Machine-learned estimates follow: all values approximate what the named method would give, and none is a calculation or measurement. Some random noise has been added.

Property: binding energy (positive if they attract) (between neutral defects); system: Be on Ge's site next to interstitial Au in diamond-cubic Ge (Fd-3m); estimated HSE value: 1.2 eV.
In the estimated r²SCAN description of interstitial vanadium at the buried interface of Pb (fcc)-covered Si(111) (remark: an idealized interface), the interface segregation energy (lowest-energy interface site minus semiconductor bulk site) is -1.3 eV.
Evaluating the complex binding energy (neutral defects, positive = bound) for an aluminum self-interstitial neighboring zinc at an interstitial site (Alᵢ–Znᵢ) in AlN with estimated HSE gives about 0.3 eV.
In estimated HSE, the binding energy (positive if they attract) (between neutral defects) associated with Ca on Ti's site next to N on O's site in rutile TiO2 (P42/mnm) is 0.6 eV.
With the estimated r²SCAN+rVV10 functional, the impurity-modified work of separation for the Ni(001)/LiGaO<sub>2</sub>(010) boundary decorated with C at 13.1 atoms per nm² (remark: this method failed a lab check: a work of adhesion's change between two substrates) works out to 1.60 J/m2.
If you need the binding energy of the added interstitial for the Ta_i defect added to a vacancy with three C on neighbouring lattice sites in Si (remark: all defects neutral), estimated HSE gives about 5.0 eV.
At the estimated HSE level, the interstitial trapping energy (energy before capture minus energy after, neutral charge states throughout) for the Ti_i defect trapped by the vacancy-dopant cluster SeV in diamond-cubic Ge is 2.5 eV.
The E_bind (neutral defects, energy released on pairing) that estimated HSE assigns to Sn-site Ba next to O-site P in rutile SnO₂ (P4₂/mnm, No. 136) is 3.8 eV.
The interfacial work of separation (both surfaces relaxed, impurity retained by the one that binds it more strongly) that estimated r²SCAN+rVV10 assigns to a layer of Al(111) on a substrate of TiSi-ended Ti<sub>5</sub>Si<sub>3</sub>(0001) with B at an areal density of 10.5 nm^-2 sandwiched between them (remark: this method has passed no lab check, and failed one on pairs that react) is 2.42 J/m2.
For substitutional Te on the Ge site at the interface between NbGe<sub>2</sub> and Ge(110) (remark: an idealized interface), the segregation energy per dopant atom at the estimated r²SCAN level of theory is about -2.5 eV.
Our estimated HSE estimate of the binding energy Eb for neutral pair from neutral constituents (positive = bound) for a complex of a Ni substitutional on Si and Ni at an interstitial site in zinc-blende Si0.5Ge0.5 (ordered arrangement of the alloy atoms) is 1.16 eV.
The entry for Cr on Ge's site next to interstitial Zn in diamond-cubic Ge (Fd-3m) records the estimated HSE association energy (neutral defects, energy released on pairing) as about 1.95 eV.
The estimated HSE E_bind (energy released on pairing) for neutral defects for a chlorine interstitial defect complexed with a nickel interstitial defect in cubic boron arsenide (F4̄3m) is 1.5 eV.
